Neural-network predictions for materials that may not exist (not simulated directly)

With ML-r2SCAN on a learned potential's paths, we obtain for Nb vacancy migration in Nb4Co5Bi5 (I-4) (ion charge: 3, path: the easiest) an E_m of 2.57 eV.

Calculations on MgCdSeS (Pca21) (carriers: holes) with ML-HSE06 with spin-orbit coupling where it matters, averaged at 300 K, over all directions yield an avg. m_h* at the HSE06 level of 1.23 m_0.